These calculated values have been blurred a little, so none is exact.

Turning to I4/mmm In(101) on I-42d CuInSe2(101) (remark: this method failed a lab check: work of separation), the approximate r2SCAN+rVV10 work of separation per unit area amounts to about 0.73 J/m^2.
The approximate r2SCAN+rVV10 result for the work of separation per unit area of P3121 Se(10-10) on P4/nmm NdOBr(001) is 0.9 J/m^2.
Within approximate r2SCAN+rVV10, the work of separation per unit area for P-43m Cu3TaSe4(110) on F-43m CdTe(110) comes to 0.60 J/m^2.
The approximate r2SCAN+rVV10 prediction for the work of separation per unit area of a LaCu₂ (101̄0) [P6/mmm]/PbZrO₃ (100) [Pbam] stack (remark: this method failed a lab check: work of separation) is 1.89 J/m^2.
With exchange and correlation described by approximate r2SCAN+rVV10, the work of separation per unit area for an ErMg (111) [Pm3̄m]/PtTe (0001) [R3̄m] stack is about 3.29 J/m^2.
The approximate r2SCAN+rVV10 value of the interface separation energy for Pb-ended tetragonal perovskite-structured PbTiO₃ (100) with a Cr (110) overlayer (remark: the interface didn't stay intact; this method failed a lab check: a work of adhesion's change between two substrates) is about 1.66 J/m^2.
Approximate r2SCAN+rVV10 predicts the work of separation per unit area for a WC (101̄0) [P6̄m2]/ZnGeAs₂ (100) [I4̄2d] stack (remark: this method failed a lab check: work of separation) to be 1.48 J/m^2.
Approximate r2SCAN+rVV10 predicts the work of separation per unit area for a TiP₂S₆ (100) [Fdd2]/AlP (100) [F4̄3m] stack to be about 0.55 J/m^2.
The approximate r2SCAN+rVV10 value of the work of separation per unit area for a Pr₂O₂Se (0001) [P3̄m1]/PbBrF (001) [P4/nmm] stack is 0.1 J/m^2.
The approximate r2SCAN+rVV10 number for the work of separation per unit area of a Ti₅Si₃ (101̄0) [P6₃/mcm]/ZnWO₄ (110) [P2/c] stack (remark: this method failed a lab check: work of separation) is about 3.28 J/m^2.
The entry for Pnma CaZrO3(100) on Cmc21 Bi2GeO5(110) records the approximate r2SCAN+rVV10 work of separation per unit area as 1.29 J/m^2.
The work of separation per unit area that approximate r2SCAN+rVV10 assigns to a CoGe₂ (110) [Cmce]/Zr₂N₂S (0001) [P6₃/mmc] stack (remark: this method failed a lab check: work of separation) is 2.1 J/m^2.
Property: interface separation energy; system: molybdenum disilicide-structured WSi₂ (110) with a Na (110) overlayer; approximate r2SCAN+rVV10 value: 1.08 J/m^2.
Next is Pm-3m RbCaF3(100) on Pnma SrIn2O4(001), where approximate r2SCAN+rVV10 puts the work of separation per unit area at 1.60 J/m^2.
